Estimates, from a fitted model

ML-estimated work function [eV]
Co$_{0.8742}$Ni$_{0.0558}$S, 5.3
Re0.97Cl0.03, 5.1
Co$_{0.92}$Te$_{0.08}$S$_{0.92}$ (Fm-3m), 5.3
PdZnO$_2$, 5.3
Y$_5$Cu, 3.1
SnTi$_2$Se$_{5.7}$S$_{0.3}$, 5.5
BaFeOF, 2.7
PbBi1.7Sb0.3Te4, 5.1
NbSbSe, 4.7
Cr$_{0.01}$Ru$_{0.99}$, 5.2
Si$_{0.97}$Sn$_{0.03}$ (Fd-3m), 4.9
Nd$_{2.34}$Sr$_{0.66}$Mn$_2$O$_7$, 4.0
Hg(BiTe2)2, 5.1
LaS3, 4.8
PrTeBr, 4.6
Te$_6$Fe$_5$ (P-31c), 4.9
As$_2$Fe$_2$Li, 3.0
Fe$_5$C$_2$H$_6$Br$_2$, 4.3
Ni$_2$Pd$_{0.1}$Au$_{0.9}$ (I4/mcm), 4.9
BaMnS$_3$, 4.3
CdAg3S3, 5.0
FePdO$_2$, 4.8
Mg$_5$TiIn$_2$, 3.9
YNa$_3$P$_2$S$_8$, 4.9
TlBi0.91Sb0.09Te2, 4.8
TaSi$_3$ (Immm), 4.8
NiBi2O4, 5.2
Ba$_6$Ge$_{11}$, 3.1
Ce$_3$Si$_5$Rh$_3$, 3.5
LaMn2Ir, 3.1
Pr$_2$Si$_5$, 3.9
Gd$_2$Ir, 2.9